README: all listed values are machine-learned estimates of what the stated method would give and should not be cited as calculations or measurements. Some random noise has been added.

Evaluating the binding energy (cost of moving the two defects far apart, all species neutral) for germanium with one Ag atom in an interstitial position sitting right next to interstitial Co with surrogate HSE06 gives 0.6 eV.
Here the binding energy (neutral pair relative to its separate neutral parts, positive if bound) for one P atom in place of a host Se atom paired with one Te atom in place of a host Se atom at nearest-neighbour distance in monolayer MoSe2 is given by surrogate HSE06 as about 0.6 eV.
Q: What is the surrogate r2SCAN+rVV10 film-substrate work of separation (including relaxation, with the impurity remaining on the surface where it is more stable) for the Rh(111)/TiSi(110) (FeB structure) stack with 3/4 ML of C between the layers (remark: this method has passed no lab check, and failed one on pairs that react)? A: 2.99 J/m².
If you need the work of separation (relaxed separated slabs minus the joined interface, per unit area, with the impurity on its preferred side) for the interface between Cu(111) and Ti2N(111) (anti-rutile structure) containing 1.2e15 atoms/cm² of P (remark: not checked against measurements), surrogate r2SCAN gives 1.31 J/m2.
The surrogate r2SCAN prediction for the dopant segregation energy (best interface site relative to the semiconductor interior, negative if the interface is preferred) of the YGa/Ge(001) interface with substitutional Zn (remark: an idealized interface) is about -1.2 eV.
The surrogate r2SCAN functional places the segregation energy (minimum dopant energy over interface sites minus its energy within the semiconductor) for one Zn atom in an interstitial position at the amorphous Al2Ti2O7/Si(001) interface (remark: an idealized interface; a learned potential made the glass) at about -0.7 eV.
Turning to Cu at an interstitial site adjacent to an extra vanadium atom between lattice sites in rutile GeO2, the surrogate HSE06 binding energy (neutral pair relative to its separate neutral parts, positive if bound) amounts to 0.5 eV.
When a single Mo adatom immediately neighbouring the Ni_W substitutional defect in monolayer WSe2 is treated with surrogate HSE06, the neutral-pair binding energy (positive when the pair is more stable than its separate neutral parts) is about 3.6 eV.
With the surrogate HSE06 functional, the complex binding energy (sum of the two neutral formation energies minus that of the neutral pair) for the Ag_B substitutional defect and the Bi_B substitutional defect side by side in BN (F-43m) works out to about 3.6 eV.
The pair binding energy (energy of the isolated neutral defects minus that of the neutral pair) for the nearest-neighbour pair of Li at a site normally held by Zr and an empty O lattice site in Hf0.5Zr0.5O2 in hafnia's polar orthorhombic form, with Hf and Zr in alternate (001) planes, according to surrogate HSE06, is about 6.8 eV.
Applied to Ta occupying one Si site and Hf at an interstitial site on neighbouring sites in β-Si3N4, surrogate HSE06 gives the neutral-pair binding energy (positive when the pair is more stable than its separate neutral parts) as 0.9 eV.
Within the surrogate r2SCAN+rVV10 approximation, the separation energy per unit area (after relaxation, impurity kept on the side that minimizes the energy) for Cd(0001)/V-ended VB2(0001) (aluminium diboride structure) with 0.57 ML of N between film and substrate (remark: this method has passed no lab check, and failed one on pairs that react) takes the value 1.3 J/m2.
As for one O atom in an interstitial position bound to a vacancy whose nearest neighbours include four Zn in Ge (Fd-3m), the neutral-interstitial binding energy with surrogate HSE06 comes out at about 2.8 eV.
For one Cu atom in an interstitial position at the interface that Si(110) forms with Ti (hcp) (remark: an idealized interface), the segregation energy (final minus initial energy as the dopant leaves the semiconductor interior for the best interface site) at the surrogate r2SCAN level of theory is -1.2 eV.
System: a complex of an extra N atom between lattice sites and Hf at a site normally held by Si at nearest-neighbour separation in silicon; functional: surrogate HSE06; pair dissociation energy (energy needed to split the neutral pair into isolated neutral defects): 1.9 eV.
Q: What is the surrogate r2SCAN dopant segregation energy (positive if the dopant prefers the semiconductor interior to every interface site) for the Zn interstitial at the junction of CaGe and SiGe(001) (remark: an idealized interface)? A: -1.8 eV.
Surrogate r2SCAN puts the dopant segregation energy (positive if the dopant prefers the semiconductor interior to every interface site) for a single Co interstitial where La2Ni3 meets Ge(110) (remark: an idealized interface) at -2.0 eV.
